Machine-learning estimates, not calculations

{"compound": "GeO2", "space_group": "P3121", "system": "S migration by the interstitial mechanism, α-quartz, charge -2", "method": "ML-predicted HSE06", "long-range migration barrier [eV]": 0.48}
{"compound": "diamond-cubic Ge", "space_group": "Fd-3m", "system": "nearest-neighbour pair of interstitial Na and a single K interstitial", "method": "estimated HSE06", "defect-pair binding energy for K_i(+1) + Na_i(+1) → K_i–Na_i(+2) [eV]": -0.16}
{"compound": "cubic BN", "system": "As_B-O_N pair", "method": "ML-estimated HSE06", "remark": "shallow levels aren't counted", "thermodynamic charge transition level (+3/+2) from the valence band [eV]": 1.55}
{"compound": "cubic Y2O3", "system": "first-neighbour pair formed by one Cl atom in an interstitial position and one Si atom in place of a host Y atom", "method": "surrogate HSE06", "Fermi-level-dependent binding energy at the conduction band's bottom [eV]": 0.41}
{"compound": "bulk 2H-WSe2", "system": "La_W-N_i pair", "method": "ML-predicted HSE06", "binding energy (positive if they attract) (La_W(-1) + N_i(0) → La_W–N_i(-1)) [eV]": 0.95}
{"compound": "bulk 2H-WS2", "system": "H at an interstitial site next to Ti substituting for W", "method": "ML-HSE06", "remark": "shallow levels aren't counted", "transition level above valence band (0/-1) [eV]": 0.12}
{"compound": "bixbyite In2O3", "system": "complex of the Si_In substitutional defect and interstitial Ni at nearest-neighbour separation", "method": "estimated HSE06", "complex binding energy for total charge +1 [eV]": 0.65}
{"compound": "tetragonal ZrO2", "system": "Ru interstitial with charge +2", "method": "ML-predicted r2SCAN", "energy barrier for diffusion (excluding formation) [eV]": 2.56}
{"compound": "zinc-blende GaAs", "system": "Fe on Ga's site next to Ta on Ga's site", "method": "ML-HSE06", "remark": "shallow levels aren't counted", "transition level above valence band (+1/0) [eV]": 0.88}
{"compound": "sphalerite ZnTe", "system": "Cl at a site normally held by Te in the first coordination shell of C at a site normally held by Zn", "method": "surrogate HSE06", "binding energy for C_Zn(0) + Cl_Te(-1) → C_Zn–Cl_Te(-1) [eV]": 1.55}
{"compound": "bulk 2H-MoS2", "system": "Sb atom at an interstitial site in charge state +1", "method": "ML-predicted HSE06", "long-range migration barrier [eV]": 0.9}
{"compound": "Si2N2O", "space_group": "Cmc21", "system": "phosphorus substituting for silicon beside sodium at a silicon site", "method": "estimated HSE06", "binding energy (positive if they attract) (Na_Si(-1) + P_Si(+1) → Na_Si–P_Si(0)) [eV]": 1.61}
{"compound": "zinc-blende BAs", "system": "Fe substituting for B in the first coordination shell of an interstitial N atom", "method": "surrogate HSE06", "remark": "shallow levels aren't counted", "distance of the +1/0 level below the conduction band [eV]": 1.71}
{"compound": "Al2O3", "space_group": "C2/m", "system": "strontium migration by the interstitial mechanism, θ-phase, charge +2", "method": "ML-estimated HSE06", "diffusion barrier [eV]": 1.11}
{"compound": "silicon", "system": "Bi_Si-V_Si pair carrying total charge 0", "method": "ML-HSE06", "migration barrier [eV]": 1.76}
{"compound": "rutile SnO2", "system": "Ag_Sn-Zn_Sn pair", "method": "ML-estimated HSE06", "stabilization energy of the pair in Ag_Sn(-1) + Zn_Sn(-1) → Ag_Sn–Zn_Sn(-2) [eV]": 0.72}
{"compound": "AlAs", "space_group": "F-43m", "system": "He migration by the interstitial mechanism, zinc-blende, charge 0", "method": "estimated r2SCAN", "kinetic barrier to long-range diffusion [eV]": 0.88}
{"compound": "4H-SiC", "system": "nearest-neighbour configuration of the B_Si substitutional defect and substitutional Bi on the C site", "method": "ML-predicted HSE06", "remark": "shallow levels aren't counted", "transition level above valence band (+1/0) [eV]": 0.76}
{"compound": "InGaZnO4", "space_group": "P2/m", "system": "B_In substitutional defect and a single Ag atom replacing Ga side by side, an ordered alloy", "method": "estimated HSE06", "binding energy, neutral complex from neutral partners [eV]": 0.8}
{"compound": "β-Si3N4", "system": "Sc_Si-K_i pair", "method": "estimated HSE06", "remark": "shallow levels aren't counted", "0/-2 thermodynamic level (from VBM) [eV]": 5.29}
{"compound": "monoclinic HfO2", "space_group": "P21/c", "system": "complex of a Fe_Hf substitution and substitutional N on the O sublattice", "method": "ML-estimated HSE06", "binding energy (positive if they attract) (Fermi level at mid-gap) [eV]": -0.2}
{"compound": "wurtzite BeO", "system": "B substituting for Be paired with substitutional Se on the O sublattice", "method": "ML-HSE06", "energy gain upon B_Be(-4) + Se_O(0) → B_Be–Se_O(-4) [eV]": 1.79}
{"compound": "orthorhombic YF3", "system": "interstitially diffusing Co in charge state +1", "method": "surrogate HSE06", "long-range migration barrier [eV]": 1.36}
{"compound": "β-Ga2O3", "space_group": "C2/m", "system": "complex of iron on the gallium site and an Y_Ga substitution", "method": "ML-estimated HSE06", "remark": "shallow levels aren't counted", "position of the +1/0 level above the VBM [eV]": 0.78}